Rough figures, taken from calculations and perturbed at random

[approximate HSE06] 4H-SiC in P63mc, C atom occupying a Si site next to a vacancy on the Si site (remark: C_Si–v_Si can rearrange into a lower defect; v_Si can rearrange into a lower defect): fixed-charge binding energy for C_Si(0) + v_Si(0) → C_Si–v_Si(0) = 0.41 eV
[approximate HSE06] germanium, C on Ge's site next to C on Ge's site: binding energy (positive if they attract) (C_Ge(0) + C_Ge(0) + e⁻ → C_Ge–C_Ge(-1)) = -0.78 eV
[approximate HSE06] monoclinic ZrO2 in P21/c, Ga on Zr's site next to Hf on Zr's site: binding energy associated with Ga_Zr(0) + Hf_Zr(0) → Ga_Zr–Hf_Zr(0) = 0.2 eV
[approximate HSE06] cubic BN, Be on B's site next to a vacancy of N (remark: Be_B–v_N(-2) has rearranged away from the named sites; v_N can rearrange into a lower defect): binding energy (positive if they attract) (Be_B(-1) + v_N(-1) → Be_B–v_N(-2)) = -0.25 eV
[approximate HSE06] monoclinic HfO2 in P21/c, Lu_Hf-N_O complex: binding energy with the Fermi level at mid-gap = -0.34 eV
[approximate HSE06] wurtzite GaN in P63mc, single As atom replacing N and substitutional P on the N site side by side: binding energy of the +2 complex = 1.24 eV
[approximate HSE06] wurtzite AlN, O substituting for N paired with interstitial H: binding energy in the neutral charge state = 4.18 eV
[approximate HSE06] wurtzite ZnO in P63mc, 1NN complex of substitutional Ag on the Zn site with a single In atom replacing Zn: binding energy (positive if they attract) (between neutral defects) = 2.15 eV
[approximate HSE06] alpha-SnO in P4/nmm, substitutional Y on the Sn sublattice beside substitutional N on the O sublattice (remark: N_O–Y_Sn(0) has rearranged away from the named sites): pair binding energy (N_O(-1) + Y_Sn(+1) → N_O–Y_Sn(0)) = 0.48 eV
[approximate HSE06] quartz (SiO2) in P3221, single Na interstitial immediately neighbouring substitutional Ge on the Si site: charge-neutral pair binding energy = 1.18 eV
[approximate HSE06] anatase (TiO2), complex of Mg at a Ti site and a H atom at an interstitial site: E_B (neutral) = 2.45 eV
[approximate HSE06] HfZrO4 in Pc, one Y atom in place of a host Hf atom next to one Sr atom in place of a host Hf atom, an ordered alloy (remark: the host may rearrange around Sr_Hf–Y_Hf(+2); the host may rearrange around Sr_Hf(+2)): energy released by the reaction Sr_Hf(+2) + Y_Hf(0) → Sr_Hf–Y_Hf(+2) = 0.38 eV
[approximate HSE06] hexagonal La2O3 in P-3m1, O monovacancy immediately neighbouring the O vacancy: complex binding energy, v_O(-2) + v_O(-2) → v_O–v_O(-4) = 0.57 eV
[approximate HSE06] beta-Si3N4 in P63/m, C_N substitution next to carbon at a silicon site (remark: C_Si(-4) can rearrange into a lower defect; some electrons of C_Si(-4) may be the host's own; C_Si(-4) may not be converged): binding energy (positive if they attract) (Fermi level at the conduction band's bottom) = -0.62 eV
[approximate HSE06] diamond cubic Si in Fd-3m, complex of the P-on-Si substitution and one P atom in place of a host Si atom at nearest-neighbour separation: binding energy (positive if they attract) (between neutral defects) = 0.03 eV
[approximate HSE06] α-Al2O3, C on O's site next to F on O's site: complex binding energy for total charge +3 = -0.36 eV
[approximate HSE06] InGaZnO4 in P2/m, Li on Zn's site next to a vacancy of Ga, an ordered alloy (remark: Li_Zn–v_Ga(-4) can rearrange into a lower defect; Li_Zn–v_Ga(-4) may not be converged; Li_Zn–v_Ga can rearrange into a lower defect; v_Ga can rearrange into a lower defect): Fermi-level-dependent binding energy at the conduction band's bottom = -1.08 eV
[approximate HSE06] diamond, substitutional N on the C sublattice paired with a vacant C site: binding energy when E_F lies at the conduction band's bottom = 3.54 eV
[approximate HSE06] rutile GeO2, nearest-neighbour pair of a vacant Ge site and the F-on-O substitution (remark: the host may rearrange around F_O–v_Ge(0); F_O–v_Ge can rearrange into a lower defect; v_Ge(0) can rearrange into a lower defect; the host may rearrange around v_Ge(0); v_Ge can rearrange into a lower defect): binding energy (positive if they attract) (between neutral defects) = 4.02 eV
[approximate HSE06] 2H-MoS2 in P63/mmc, nearest-neighbour pair of one Nb atom in place of a host Mo atom and the F-on-S substitution: binding energy of the neutral pair = 1.36 eV
[approximate HSE06] beta-Ga2O3 in C2/m, N on O's site next to a vacancy of Ga (remark: N_O–v_Ga can rearrange into a lower defect; v_Ga can rearrange into a lower defect): neutral binding energy = 3.19 eV
[approximate HSE06] 2H-WS2 in P63/mmc, missing S atom beside Nb substituting for W: binding energy for all-neutral constituents = 0.05 eV
[approximate HSE06] hafnon, HfSiO4, nitrogen in place of one oxygen atom next to titanium in place of one hafnium atom: association energy for N_O(+2) + Ti_Hf(0) → N_O–Ti_Hf(+2) = 1.3 eV
[approximate HSE06] bixbyite In2O3, complex of the Mg-on-In substitution and Si at a site normally held by In at nearest-neighbour separation: binding energy with the Fermi level at the conduction band's bottom = 0.51 eV